These calculated values have been blurred a little, so none is exact

| Crystal | Symmetry | Case | Theory | Transition level above valence band (-2/-3) [eV] |
|---|---|---|---|---|
| HfO2 | Pca21 | Sc on Hf's site next to Si on Hf's site | approximate HSE06 hybrid DFT | 5.89 |